# Values estimated by a neural network for materials that may not exist (not simulated directly)

film of NbN(10-11) [P-6m2] on NiAg(100) [Pm-3m] by ML-r2SCAN+rVV10 (remark: this method failed a lab check) => work of separation 4.1 J/m²
film of SiO2(001) [I-42d] on InBSb2(100) [P-4m2] [zincblende (110)] by ML-r2SCAN+rVV10 (remark: this method failed a lab check) => work of separation 1.3 J/m²
film of TaSi2(10-10) [P6422] on MoO2(10-1) [P21/c], coincidence cell 2 by ML-r2SCAN+rVV10 (remark: this method failed a lab check) => work of separation 2.5 J/m²
film of ScRh3(100) [Pm-3m] on MoSe2(0001) [P63/mmc] by ML-r2SCAN+rVV10 (remark: this method failed a lab check) => work of separation 1.6 J/m²
Pnnm CaCl2(010) on F-43m InP(111)B, fit 2 by ML-r2SCAN+rVV10 (remark: this method failed a lab check) => work of separation 0.5 J/m²
film of Ga2AsP(001) [P-4m2] [zincblende (100)] on Bi2Al4O9(001) [Pbam], coincidence cell 2 by ML-r2SCAN+rVV10 (remark: this method failed a lab check) => work of separation 0.8 J/m²
film of VN(100) [Fm-3m] on CuAl(001) [C2/m] by ML-r2SCAN+rVV10 (remark: this method failed a lab check) => work of separation 1.9 J/m²
Fm-3m Xe(110) on I41/a CaWO4(001) by ML-r2SCAN+rVV10 (remark: this method failed a lab check) => work of separation 0.2 J/m²
film of GaP(110) [F-43m] on MgTe(11-20) [P63mc] by ML-r2SCAN+rVV10 (remark: this method failed a lab check) => work of separation 0.5 J/m²
film of AuSn(0001) [P63/mmc] on InP(111)B [F-43m], coincidence cell 4 by ML-r2SCAN+rVV10 (remark: this method failed a lab check) => work of separation 1.6 J/m²
film of BaTiO3(100) [Amm2] on ZnO(10-10) [P63mc] by ML-r2SCAN+rVV10 (remark: this method failed a lab check) => work of separation 1.7 J/m²
film of CsBr(110) [Pm-3m] on BaSnF6(10-10) [R-3] by ML-r2SCAN+rVV10 (remark: this method failed a lab check) => work of separation 0.4 J/m²
P213 CoSi(100) on Fd-3m ZnGa2O4(111) by ML-r2SCAN+rVV10 (remark: this method failed a lab check) => work of separation 2.4 J/m²
film of RbAu(110) [Pm-3m] on TiAlN2(001) [P4/mmm] [rock salt (100)], coincidence cell 3 by ML-r2SCAN+rVV10 (remark: this method failed a lab check) => work of separation 1.0 J/m²
Pnma TiSi(001) on Pmc21 ScAlN2(100) [wurtzite (11-20)] by ML-r2SCAN+rVV10 (remark: this method failed a lab check) => work of separation 2.1 J/m²
film of MgBr2(0001) [P-3m1] on LaPd3(100) [Pm-3m] by ML-r2SCAN+rVV10 (remark: this method failed a lab check) => work of separation 0.6 J/m²